compound; symmetry; case; theory; remark; result
IrYSrO6; P-31c, trigonal; -; ML-r²SCAN; -; minimum plasma frequency 0.73 eV
SmSF; R-3m; at 300 K; ML-r²SCAN; -; lattice thermal conductivity at a grain size of 100 nm 3.36 W/(m·K)
In2BaO4; P21/m, monoclinic; -; ML-r²SCAN with spin–orbit coupling; -; spin-splitting coefficient α for conduction electrons 0.0000 eV Å
SnAg2Cd2SeS4; Pmn21, orthorhombic; antisite silver on the cadmium sublattice, at the defect's most favorable μ limit; ML-r²SCAN with HSE06 band edges; further charges may be stable; formation energy E_f of the defect with charge 0 for a Fermi level at the top of the valence band 0.75 eV
magnesium pyrovanadate; C2/m, monoclinic; (010) facet; ML-r²SCAN; -; E_SS − E_V (filled surface states) 0.184 eV
non-crystalline Se0.81Ga0.15Sb0.04; -; -; ML-r²SCAN+rVV10; a learned potential made the glass; mean coordination number ⟨r⟩ 2.5
Na3AlP2; Ibam; -; ML-r²SCAN; -; effective mass of holes in the c direction 0.69 m_e
Cs6K3Zn2Sn6Ir2F33; C2/m; -; ML-r²SCAN; -; predicted E_g^dir (with SOC) 2.25 eV
Zn2AuAgCa; Imm2, orthorhombic; -; ML-r²SCAN; -; percentage of solar radiation absorbed by an opaque slab 20.6 %
Zn2Sc2O5; Pnma; -; ML-r²SCAN+rVV10; -; predicted a_V (lowest direct gap) -1.81 eV
NaLi7Cu4O8; P-1; -; ML-r²SCAN+U; -; maximum on-site magnetic moment 0.65 μ_B
PbMnBa2O6; P-3m1, trigonal; -; ML-r²SCAN+U; -; electron density-of-states effective mass 1.34 m_e
Ni3Cd2Sn; P4/mmm; -; ML-r²SCAN; probably metallic, and in good metals electrons carry most of the heat; minimum lattice contribution to the thermal conductivity 0.755 W/(m·K)
Li2GeIrO6; Pnn2, orthorhombic; -; ML-r²SCAN; -; universal elastic anisotropy index 0.57
SrN2Cl2; C2/m; -; ML-r²SCAN+rVV10 shifted to the HSE06 gap; -; E_onset (direct absorption, α = 10/μm) 7.75 eV
Ga2Ni5GeIr10; Cm, monoclinic; -; ML-r²SCAN; -; root-mean-square Fermi velocity 2.36 ×10⁵ m/s
BaTl4P2S8; Ibam, orthorhombic; -; ML-HSE; -; bandgap calculated with spin–orbit coupling (SOC) 2.51 eV
Mn3Mg2O8; Pmn21, orthorhombic; -; ML-r²SCAN+U and PBEsol+U; -; maximum e_31,f of a clamped film 0.37 C/m²
RhGa3S6; R-3, rhombohedral; -; ML-r²SCAN shifted to the HSE06 gap; -; n at 589 nm 3.55
Ge3WS2O12; P-1, triclinic; -; ML-r²SCAN; -; I_IR of the strongest band 2788 km/mol
Ru2ZnGe; Fm-3m; -; ML-r²SCAN; -; interband ε_2 at 1 eV 6.5
YCoRh2; Cmcm; -; ML-r²SCAN; -; stiffness coefficient c12 114 GPa
C3Zn3PdNaO6; P213; -; ML-r²SCAN+U+rVV10 and HSE06; -; largest shear piezoelectric strain coefficient 6.0 pC/N
K2Hf4Ag2WO15; I-42m; -; ML-r²SCAN shifted to the HSE06 gap; -; n at 589 nm 2.68